# Approximate values from a learned model for known or invented materials (not calculations)

We ran ML-r2SCAN on Nb7 Ni7 Rh8 Sr7 (space group I4/mmm, no. 139) and found that its density ρ is 7.2 g/cm3.
When As2 Bi1 Mg3 Sb1 (space group P3̄m1, no. 164) is calculated with ML-r2SCAN+rVV10, the electronic DOS g(E_F) is 0.11 per eV per atom.
We ran ML-r2SCAN+U+rVV10 and HSE06 on Ca4HfZr3S12 (space group R3) and found that its maximum g_33 over all directions is 53 mV m/N.
When Na1 O4 Rb1 S1 (space group P31c, no. 159) is calculated with ML-r2SCAN, the c-axis electron effective mass is 0.5 m₀.
When Co5 Fe1 Sc1 Si8 (space group I4/mmm, no. 139) is calculated with ML-r2SCAN, the VLT (10 nm film) is 31 %.
We ran ML-r2SCAN+rVV10 on Bi2 K2 Na1 Sc1 (space group Ibam, no. 72) and found that its hole mass parallel to the c-axis is 0.5 m₀.
When Al1 La2 Se5 (space group P1, no. 1) is calculated with ML-HSE06, the predicted E_g (with SOC) is 1.0 eV.
When Co5 Ge3 Li4 O16 (space group P2, no. 3) is calculated with ML-r2SCAN+U, the volume magnetization μ_0M is 0.03 T.
We ran ML-r2SCAN+rVV10 with HSE06 band edges on the MgTe(101̄0)/As₂O₅(101) interface, coincidence cell 2 and found that its conduction band offset of MgTe with respect to As₂O₅ is 1.9 eV.
When Ca1 F6 Mg1 Ni1 (space group P3̄1c, no. 163) is calculated with ML-r2SCAN+U, the electron density-of-states effective mass is 31 m₀.
When Mg2 Mn1 N4 W1 (space group Pmma, no. 51) is calculated with ML-r2SCAN, the lowest energy among non-FM spin configurations, referenced to FM is -108 meV per magnetic atom.
We ran ML-r2SCAN+rVV10 on HgCdTe₂(100) [zincblende (110)] with a LaPt₂(100) overlayer and found that its smallest cross-interface atomic separation is 2.7 Å.
When Fr5K5Ga2S8 (space group P21/m) is calculated with ML-r2SCAN, the Debye temperature T_D is 160 K.
When SrMgSn2O6 (space group P42/nmc) is calculated with ML-r2SCAN+rVV10 shifted to the HSE06 gap, the ideal solar cell efficiency η (thickness L = 0.5 μm, direct absorption) is 0 %.
We ran ML-r2SCAN on Mn2 S1 (space group Pm3̄m, no. 221) and found that its lowest energy among non-FM spin configurations, referenced to FM is -156 meV per magnetic atom.
When a (0 2 1) slab of Bi1 Ca2 O6 V1 (space group Cmcm, no. 63) (from the bulk band edges) is calculated with ML-r2SCAN, the CBM depth below vacuum is 2.3 eV.